Estimated by a model fitted to DFT

ML-r2SCAN+rVV10 predicts that the LiF (110)/CuAu (101) interface (remark: this method failed a lab check: a work of adhesion's change between two substrates) has an interfacial cleavage energy of 0.54 J/m².
ML-r2SCAN+rVV10 gives monoclinic Pt6Si5 (001) grown on hexagonal NiAs (10-10) a work of separation (WoS) of 1.88 J/m².
ML-r2SCAN+rVV10 predicts that cubic TmAu (110) grown on InSe (0001) (P63/mmc) (remark: this method failed a lab check: work of separation) has a work of separation (WoS) of 1.13 J/m².
ML-r2SCAN+rVV10 predicts that Fm-3m Cu(100) on P63/mmc Ti2GaN(0001) has a work of separation (WoS) of 4.53 J/m².
ML-r2SCAN+rVV10 gives cubic TmAu (110) grown on cubic Ge (110) (remark: this method failed a lab check: work of separation) a work of separation (WoS) of 2.28 J/m².
ML-r2SCAN+rVV10 predicts that C2/m Ni3Sn4(100) on P-3m1 Sc2C(01-11) has a work of separation (WoS) of 2.98 J/m².
ML-r2SCAN+rVV10 gives cubic AuZn (100) grown on α-W (111) a work of separation (WoS) of 3.77 J/m².
ML-r2SCAN+rVV10 predicts that tetragonal ZrSiS (001) grown on cubic LaZn (100) has a work of separation (WoS) of 1.75 J/m².